Estimates for ideal, clean interfaces

compound; theory; remark; result
Im-3m Fe(110) on P21/m In6S7(100); ML-estimated r2SCAN+rVV10; this method failed a lab check: work of separation; ideal work of separation (W_sep) 2.24 J/m²
cubic LuPd(100) grown on cubic V3Si(100); ML-estimated r2SCAN+rVV10; -; ideal work of separation (W_sep) 3.63 J/m²
orthorhombic NiGe(101) grown on hexagonal Be(10-11); ML-estimated r2SCAN+rVV10; -; ideal work of separation (W_sep) 3.26 J/m²
P6/mmm TiB2(10-11) on Cmcm Pd3S(001); ML-estimated r2SCAN+rVV10; -; ideal work of separation (W_sep) 3.39 J/m²
Sn(100)/CdF2(111) (fluorite type); ML-estimated r2SCAN+rVV10; this method failed a lab check: a work of adhesion's change between two substrates; separation work 0.52 J/m²
P21/m HfSe3(001) on R-3m Bi2Te3(0001); ML-estimated r2SCAN+rVV10; -; ideal work of separation (W_sep) 0.28 J/m²
tetragonal FePt(100) grown on cubic YIr2(111); ML-estimated r2SCAN+rVV10; -; ideal work of separation (W_sep) 3.71 J/m²
Pm-3m TmIn3(100) on P-1 HfZrO4(001) [baddeleyite (001)]; ML-estimated r2SCAN+rVV10; this method failed a lab check: work of separation; ideal work of separation (W_sep) 1.51 J/m²
orthorhombic LaRh(010) grown on orthorhombic Y3Ge5(011); ML-estimated r2SCAN+rVV10; -; ideal work of separation (W_sep) 2.23 J/m²
P63/mmc Tm(10-10) on Pm-3m PrHg(110); ML-estimated r2SCAN+rVV10; -; ideal work of separation (W_sep) 1.98 J/m²
P6/mmm YGa2(0001) on Pm-3m ScPt(111); ML-estimated r2SCAN+rVV10; -; ideal work of separation (W_sep) 2.8 J/m²
hexagonal YCu5(10-10) grown on NaCl-type HoS(100); ML-estimated r2SCAN+rVV10; -; ideal work of separation (W_sep) 1.77 J/m²
orthorhombic Sr2SnS4(100) grown on polar orthorhombic ZrO2(110); ML-estimated r2SCAN+rVV10; -; ideal work of separation (W_sep) 1.02 J/m²
Pm-3m HoRh(110) on P212121 ZnO2H2(001); ML-estimated r2SCAN+rVV10; this method failed a lab check: work of separation; ideal work of separation (W_sep) 2.04 J/m²
cubic La(111) grown on rhombohedral LiNbO3(11-20); ML-estimated r2SCAN+rVV10; this method failed a lab check: work of separation; ideal work of separation (W_sep) 1.95 J/m²
Pm-3m Pd3Sn(111) on R-3m GeSb2Te4(0001); ML-estimated r2SCAN+rVV10; this method failed a lab check: work of separation; ideal work of separation (W_sep) 1.03 J/m²
R32 Ni3Se2(01-12) on Fm-3m Au(100); ML-estimated r2SCAN+rVV10; -; ideal work of separation (W_sep) 1 J/m²
Pna21 ZnCl2(010) on Fm-3m Ar(110); ML-estimated r2SCAN+rVV10; -; ideal work of separation (W_sep) 0.13 J/m²
Pca21 PtGeSe(010) on F-43m NbRuSb(100); ML-estimated r2SCAN+rVV10; -; ideal work of separation (W_sep) 2.24 J/m²
cubic Yb(100) grown on TaN(10-10) [P-6m2]; ML-estimated r2SCAN+rVV10; -; ideal work of separation (W_sep) 2.37 J/m²
Fm-3m Al(111) on P63/mmc BaAgP(10-10); ML-estimated r2SCAN+rVV10; this method failed a lab check: work of separation; ideal work of separation (W_sep) 0.91 J/m²
tetragonal SrGa4(101) grown on cubic PtSn2(111); ML-estimated r2SCAN+rVV10; -; ideal work of separation (W_sep) 1.29 J/m²
cubic ScAs(100) grown on orthorhombic Bi2TeO5(100); ML-estimated r2SCAN+rVV10; this method failed a lab check: work of separation; ideal work of separation (W_sep) 0.94 J/m²
face-centered cubic Au(111) grown on tetragonal CuMnAs(100); ML-estimated r2SCAN+rVV10; -; ideal work of separation (W_sep) 2.24 J/m²
cubic YIr2(111) grown on SnSe(100) [Pnma]; ML-estimated r2SCAN+rVV10; this method failed a lab check: work of separation; ideal work of separation (W_sep) 2.6 J/m²
α-Al(110) grown on cubic Ca(110); ML-estimated r2SCAN+rVV10; -; ideal work of separation (W_sep) 1.74 J/m²
monoclinic Pt3Si(10-1) grown on hexagonal GaN(11-20); ML-estimated r2SCAN+rVV10; this method failed a lab check: work of separation; ideal work of separation (W_sep) 2.23 J/m²
delafossite PtCoO2(0001) grown on orthorhombic RbO(011); ML-estimated r2SCAN+rVV10; this method failed a lab check: work of separation; ideal work of separation (W_sep) 1.44 J/m²
tetragonal VNi3(101) grown on cubic TiN(100); ML-estimated r2SCAN+rVV10; -; ideal work of separation (W_sep) 3.06 J/m²
Pm-3m ThTe(111) on Fm-3m Cu(111); ML-estimated r2SCAN+rVV10; -; ideal work of separation (W_sep) 2.38 J/m²
R-3 CaSnO3(0001) on P4/nmm BiOI(001); ML-estimated r2SCAN+rVV10; -; ideal work of separation (W_sep) 0.35 J/m²
Fm-3m Au(111) on R-3m Ba2NF(0001); ML-estimated r2SCAN+rVV10; this method failed a lab check: work of separation; ideal work of separation (W_sep) 0.89 J/m²